Surrogate-model predictions

film of cubic LaPd3 (111) on cubic AuZn (100); ML-predicted r2SCAN+rVV10; work of separation 2.7 J/m²